ML-r2SCAN+rVV10 gives BaAu2Te2 (I41/amd) a shear elastic modulus of 7.9 GPa. ML-r2SCAN+rVV10 predicts that Ag(111)/RhSi(110) (remark: this method failed a lab check) has a reversible work per unit area to separate the interface into two free surfaces of 2.16 J/m². ML-r2SCAN gives Sr2YBiSe5 (C2) a r2SCAN-BTE orientationally averaged lattice thermal conductivity at 300 K in the isotopically pure limit of 1.24 W/m·K. ML-r2SCAN with HSE06 band edges predicts that the AlP(110)–Nb3Rh interface (remark: this method failed a lab check) has an n-type Schottky barrier height of 0.58 eV. ML-r2SCAN predicts that amorphous aluminum strontium oxynitride (Al0.94Sr0.06O0.21N0.84) (remark: a learned potential made the glass) has a dielectric constant κ (static) of 10.3. ML-r2SCAN gives LaRh4Ga6 (R-3m) a bulk resistivity at room temperature of 36.3 micro-ohm cm. ML-r2SCAN with hybrid band edges predicts that Ge0.6Be0.4O1.6 in contact with 4H-SiC (remark: a learned potential made the glass; this method failed a lab check) has a conduction band offset (insulator minus the semiconductor) of 0.35 eV. ML-r2SCAN+rVV10 predicts that SrSbO2At (Cmcm) has a hole effective mass of 1.34 m_0. ML-r2SCAN predicts that Ga2GeO5 (R-3m) has a predicted E_gap of 3.03 eV. ML-r2SCAN gives the (101) facet of SrCrSn2 (P4/nmm) a vacuum work function of 3.83 eV. ML-r2SCAN+rVV10 gives amorphous In0.54Ti0.46O1.73 (remark: a learned potential made the glass) an E-modulus of 113 GPa. ML-r2SCAN gives La2Ir3Ni7 (P6/mmm) a ΔEf of -0.29 eV/atom. ML-r2SCAN gives Na8PbO6 (R-3) a hole effective mass of 12.0 m_0. ML-r2SCAN predicts that crystalline W3HfN4 on amorphous HfSiO4 (remark: a learned potential made the glass) has an unrelaxed W_sep of 0.91 J/m². ML-r2SCAN gives Na21La2S9I7O (C2/c) a K0 of 25.4 GPa. ML-HSE06+SOC gives the In0.25Ga0.75As0.375P0.625/AlPSb (6.25% Sb) heterojunction, coherently strained to (001)-oriented AlAs0.75Sb0.25 (remark: this method failed a lab check) a barrier height for holes going from the first layer to the second layer of 0.37 eV. ML-r2SCAN gives Sc3MoGa2 (P-3m1) a bulk resistivity at room temperature of 49 micro-ohm cm. ML-r2SCAN+rVV10 with HSE06 band edges predicts that Pbcm CaNb2O4(010) on I-4 Cu2ZnSnS4(100) has a barrier height for holes going from the film to the substrate of 0.67 eV. ML-r2SCAN with HSE06's shift predicts that amorphous S0.66Ge0.18In0.09Te0.07 (remark: a learned potential made the glass; this method failed a lab check) has a predicted optical band gap (Tauc) of 1.91 eV. ML-HSE06+SOC predicts that the In0.375Ga0.625As0.1875P0.8125/InAlAs (18.75% In) heterojunction, coherently strained to (001)-oriented GaAs (remark: this method failed a lab check) has a barrier height for electrons going from the first layer to the second layer of 0.05 eV. ML-HSE06 predicts that Ta5C4N (R-3m) has a predicted E_gap of 0.00 eV. ML-r2SCAN+D4 predicts that the (0001) surface of YAlTeO6 (P-31c) has an ionization energy of 5.31 eV. ML-r2SCAN predicts that the (001) surface of ScCa3S6 (C2/m) has an ionization energy of 5.06 eV. ML-r2SCAN+rVV10 predicts that amorphous InZnGaOx (In:Zn:Ga = 54:29:17) (remark: a learned potential made the glass) has an E-modulus of 105 GPa. ML-r2SCAN predicts that indium in tantalum at 900 K has a free energy change per solute atom on segregation from the bulk to grain boundaries of -0.34 eV. ML-r2SCAN predicts that W0.45B0.32Ti0.18Ni0.05 glass (remark: a learned potential made the glass; the modulus is about 15% above a fully relaxed glass's) has an E-modulus of 257 GPa. ML-HSE06 gives the point defect Al_{Zn} in ordered Cd0.25Zn0.75S (P-43m) (remark: further charges may be stable) an ε(+/0) − Ev of 2.91 eV. ML-RPBE gives the (11-20) facet of Fe11Si4IrRh2 (R3) an OOH adsorption energy (RPBE) of 2.86 eV. ML-HSE06 predicts that Mg5Cr2Mo3O15 (P321) has a predicted E_gap of 1.74 eV. ML-r2SCAN with HSE06 band edges gives the point defect La_{i} in La7NdO12 (P213) (growth conditions giving the lowest defect formation energy) (remark: further charges may be stable) a ΔHf (EF = E_VBM + Eg/2) of -1.06 eV. an ML model of a dielectric-dependent hybrid+SOC gives BiAl0.5Sc0.5O3/SrSnO3 on BiAl0.25Sc0.75O3(001) (remark: this method failed a lab check) a barrier height for electrons going from the first layer to the second layer of -0.23 eV. ML-r2SCAN+rVV10 with HSE06 band edges gives the point defect Mn_{Ge} in ordered GeSe0.875S0.125 (P-1) (growth conditions giving the lowest defect formation energy) (remark: further charges may be stable) a ΔHf (EF = E_VBM + Eg/2) of 0.58 eV.